A machine-learned model estimated all of the following values to approximate the stated functional; they are not calculations or measurements. Some random noise has been added.

Based on estimated HSE, the pairing energy (> 0 is attractive) for neutral pair from neutral constituents for a defect pair of interstitial platinum and a substitutional rhenium dopant in silicon (Si) is estimated at about 3.4 eV.
Result for the B_i–F_i center in zinc-blende Si0.5Ge0.5 (F-43m, modeled as an ordered alloy), estimated HSE level, binding energy (positive if they attract) (between neutral defects): 1.6 eV.
In estimated r²SCAN, the solute segregation energy (energy with the dopant at its preferred interface site less that with it in the semiconductor) associated with an interstitial Sc atom at the boundary between Si(100) and a film of Rh₃Se₈ (remark: an idealized interface) is -3.68 eV.
Question: For an interstitial Cu atom at the interface that Si(110) forms with Ni₃Ge (Cu3Au type) (remark: an idealized interface), what is the solute segregation energy (energy with the dopant at its preferred interface site less that with it in the semiconductor) in estimated r²SCAN? Answer: -1.96 eV.
The estimated r2SCAN+rVV10 number for the relaxed work of separation (impurity left on the energetically preferred surface) of the Au(111)/VB(101) junction incorporating 11.8 atoms/nm² of P (remark: this method has passed no lab check, and failed one on pairs that react) is 0.9 J m⁻².
Note that the estimated r²SCAN interfacial segregation energy for a single Pt interstitial at the plane of contact between TaN (rock salt) and Si(111) (remark: an idealized interface) is -1.4 eV.
Q: What is the estimated HSE pairing energy (neutral defects, energy cost of separating the pair) for Sb on Ge's site next to Y on Ge's site in diamond-cubic Ge (Fd-3m)? A: about 1.5 eV.
The best-site segregation energy (interface minus semiconductor interior) obtained with estimated r²SCAN for the W interstitial at an interface site in the Ru/Si(110) stack (remark: an idealized interface) is about -3.24 eV.
Estimated HSE predicts the pairing energy (energy cost of separating the pair) for neutral pair from neutral constituents for Bi on P's site next to Cl on P's site in zinc-blende InP (F-43m) to be 0.5 eV.
Estimated film-substrate work of separation (including relaxation, with the impurity remaining on the surface where it is more stable) for the TiN(001)/OsO₂(110) boundary decorated with a sheet density of 1.2e15 N atoms per cm² (remark: not checked against measurements) (estimated r²SCAN): 0.0 J m⁻².
The segregation energy (negative when the best interface site is more stable than a site inside the semiconductor) for an interstitial Ag atom at the plane of contact between CaGe₂ and Si(111) (remark: an idealized interface), according to estimated r²SCAN, is -1.0 eV.
The estimated r2SCAN+rVV10 number for the relaxed work of separation (impurity left on the energetically preferred surface) of a layer of Cu(001) on a substrate of Si₂N₂O(010) with Cl at 7.6 atoms per nm² sandwiched between them (remark: this method failed its lab check) is about 0.46 J m⁻².
The estimated HSE value of the defect-defect binding energy for an extra B atom on the monolayer with Zr substituting for Te as its nearest neighbour in single-layer MoTe₂ (remark: all defects neutral) is 2.20 eV.
